Machine-learning estimates, not calculations

Crystal  System  Theory  Remark  Transition level above valence band (+6/+5) [eV]
m-hafnia  Te_{O}-N_{i} pair  estimated HSE06  shallow levels aren't counted  0.67